We used a machine-learned model to estimate what the named method would give for every value below; these are not calculations or measurements. Some random noise has been added.

At the ML-r2SCAN level, the interfacial dopant segregation energy for Se substituting for Si in the interfacial region of Nb3Ge/SiGe(110) (remark: an idealized interface) is about -1.9 eV.
Modelling Cu(111) on N-ended TaN(0001) (tungsten carbide structure) with 3.8 atoms/nm² of Cl between them (remark: not checked against measurements) with ML-r2SCAN, one finds that the work of adhesion (energy per area to part the interface into relaxed surfaces, leaving the impurity where the energy is lower) is 0.12 J/m2.
Question: For Ge containing the B interstitial attached to a single NV defect (remark: all defects neutral), what is the stepwise interstitial binding energy in ML-HSE06? Answer: about 4.6 eV.
ML-r2SCAN relaxed interfacial work of separation for a layer of RuAl(110) on a substrate of bixbyite-type In2O3(110) with 2/3 ML of F sandwiched between them (remark: not checked against measurements): about 1.2 J/m2.
[ML-HSE06] The neutral-pair binding energy for one Sr atom in place of a host Ge atom as a nearest neighbour of one Sn atom in place of a host Ge atom in Ge (Fd-3m) is about 0.43 eV.
